ML-r2SCAN+rVV10 with HSE06 band edges predicts that Cu(001) on Li2O(110) (antifluorite structure) has a Schottky barrier to the conduction band of 3.50 eV.
ML-r2SCAN+rVV10 with HSE06 band edges predicts that CuZn(110) on an YOF(0001) substrate has a Schottky barrier to the conduction band of 3.22 eV.